Estimates for ideal, clean interfaces

ML-estimated r2SCAN+rVV10 gives cubic TiRu(110) grown on hexagonal Ti5Si3(10-10) a work of interfacial separation of 5.02 J m-2.
ML-estimated r2SCAN+rVV10 predicts that I4/mmm Gd2BiO2(103) on Fm-3m RbF(100) (remark: this method failed a lab check: work of separation) has a work of interfacial separation of 0.61 J m-2.
ML-estimated r2SCAN+rVV10 gives tetragonal V3B2(100) grown on trigonal TiS2(0001) (remark: this method failed a lab check: work of separation) a work of interfacial separation of 2.67 J m-2.
ML-estimated r2SCAN+rVV10 predicts that cubic Fe(111) grown on hexagonal YGa2(11-20) has a work of interfacial separation of 3.55 J m-2.